Estimates, from a fitted model

Columns: ML-estimated highest zone-centre phonon frequency [cm⁻¹]; ML-estimated Young modulus [GPa]; ML-estimated energy of formation [eV/atom]; ML-estimated melting temperature T_m [kelvin]; ML-estimated Debye temperature [K]
LiPtC$_2$ | 1900 98 0.01 1268 310
EuSiAs$_2$ | 390 74 -0.81 1402 240
CeS$_{0.3}$Se$_{0.7}$F [Pnma] | 340 107 -3.27 1915 300
GdGa$_{0.4}$Fe$_{0.6}$O$_3$ | 670 209 -2.89 1930 460
Na$_6$Nd$_2$MnV$_4$Se$_{17}$ | 360 29.3 -1.10 969 180
Mg$_{0.97}$Zn$_{0.03}$O | 490 301 -3.09 2758 910
K2Pr0.01Au2.99 | 170 36.0 -0.31 938 150
SnWS$_{0.2}$O$_{3.8}$ [Pnna] | 870 93 -1.88 1157 300
VZn$_2$GaN$_4$ | 830 198 -0.58 1747 540
K$_6$AlGa$_3$As$_6$ | 360 31.3 -0.60 1056 210
Ca$_{0.02}$Cu$_{0.98}$F$_2$ | 560 79 -1.92 1058 370
NiO$_2$ | 650 136 -0.77 1279 470
CsCuSb2Br9 | 240 16.9 -0.84 538 120
Li2WO3 | 710 207 -2.25 1548 510
TeSnO3 | 700 72 -1.39 1142 280
PtI | 210 34.8 -0.12 958 130
C$_5$H$_3$Te$_{0.97}$S$_{0.03}$ | 3300 13.1 0.21 575 200
CsTeBr$_3$Cl$_2$ | 270 14.9 -1.04 647 120
PtMn$_2$P$_{12}$ [C2/c] | 520 224 -0.38 1275 580
Rb$_2$Cu(WO$_4$)$_2$ | 990 69 -2.10 1274 270
Y$_5$Ge$_{1.62}$Sb$_{1.38}$ [P6$_3$/mcm] | 230 116 -1.02 2159 280
In$_{0.06}$Y$_{0.94}$Ga$_3$N$_4$O$_{12}$ | 1300 57 -1.26 900 350
LaC$_2$Ir$_3$ | 790 224 -0.37 2102 310
PtAs$_{1.26}$Ge$_{0.74}$ | 290 174 -0.50 1330 310